Output of a DFT surrogate.

## PtAl₂/ZnO(101̄0) Schottky junction
ML-r²SCAN with HSE06 band edges results
remark: this method failed a lab check
Schottky barrier to the conduction band: -0.2 eV

## Al₃Nb₇ [C2/m]
ML-r²SCAN results
predicted E_gap: 0.0 eV